Surrogate-model predictions

ML-HSE06 gives Mg(Si)–Bi(Si) in 4H-carborundum [P63mc] an Eb for n-type limit, EF = Ec (positive if bound) of -0.43 eV. estimated HSE06 predicts that Ca on Al's site next to Fe on Al's site in wurtzite AlN [P63mc] has an Eb for Ca(Al)^{+} + Fe(Al)^{0} → (Ca(Al)–Fe(Al))^{+} (positive if bound) of 0.44 eV. ML-estimated HSE06 gives Co(i)–Y(Zr) in m-zirconium(IV) oxide an Eb for Y(Zr)^{-} + Co(i)^{+} → (Y(Zr)–Co(i))^{0} (positive if bound) of 0.4 eV. estimated HSE06 gives Li(i)–Ga(Ge) in zinc-blende Si0.5Ge0.5 (ordered alloy) an Eb for Ga(Ge)^{-} + Li(i)^{+} → (Ga(Ge)–Li(i))^{0} (positive if bound) of 0.47 eV. estimated HSE06 gives Te(i) migration in bulk 2H-tungsten(IV) selenide [P63/mmc] (neutral) a migration barrier of 1.19 eV. surrogate HSE06 gives Fe(i)–Be(i) in diamond cubic elemental silicon [Fd-3m] an Eb for Be(i)^{0} + Fe(i)^{0} → (Be(i)–Fe(i))^{0} (positive if bound) of 0.63 eV. ML-HSE06 predicts that V(O)–Ba(Al) in theta-aluminum(III) oxide [C2/m] (remark: shallow levels aren't counted) has a (3+/2+) defect level below the bottom of the conduction band of 6.56 eV. ML-estimated HSE06 predicts that Li(i)–Hf(Si) in β-trisilicon tetranitride [P63/m] has an Eb for Hf(Si)^{0} + Li(i)^{-} → (Hf(Si)–Li(i))^{-} (positive if bound) of 1.65 eV. estimated r2SCAN gives Be(i) migration in orthorhombic disilicon dinitride oxide [Cmc21] (neutral) a migration barrier of 0.75 eV. surrogate r2SCAN gives vacancy-assisted diffusion of substitutional Ca on Si sites in fluorite-type cobalt disilicide [Fm-3m] a migration barrier of 2.27 eV. ML-HSE06 predicts that F(i)–Br(O) in monoclinic hafnium(IV) oxide [P21/c] (remark: shallow levels aren't counted) has a (2+/0) defect level above the top of the valence band of 1.42 eV. estimated HSE06 gives Sb on Ga's site next to Ta on Ga's site in beta-Ga2O3 [C2/m] (remark: shallow levels aren't counted) a (+/0) defect level above the top of the valence band of 3.86 eV. ML-HSE06 predicts that La(Ga)–As(Zn) in monoclinic indium gallium zinc oxide [P2/m] (ordered alloy) has an Eb for As(Zn)^{3+} + La(Ga)^{0} → (As(Zn)–La(Ga))^{3+} (positive if bound) of 0.25 eV. estimated r2SCAN predicts that Ga(i) migration in bulk 2H-moly disulfide [P63/mmc] (+3 charge state) has a migration barrier of 1.14 eV. surrogate HSE06 gives Lu(Si)–Li(Si) in α-quartz silicon(IV) oxide an Eb for Li(Si)^{3-} + Lu(Si)^{-} → (Li(Si)–Lu(Si))^{4-} (positive if bound) of -1.78 eV. surrogate r2SCAN predicts that F(i) migration in C54 titanium disilicide [Fddd] has a migration barrier of 0.9 eV.